Values estimated by a neural network for possibly hypothetical materials (not simulated directly).

With an ML model of a learned potential, we obtain for a-AlTaSrGeO$_{x}$ (Al:Ta:Sr:Ge = 60:27:7:6) a density of 4.72 g/cm³. With ML-r²SCAN, we obtain for CaNi$_{3}$O$_{6}$ in R-3 a predicted band gap of 0.50 eV.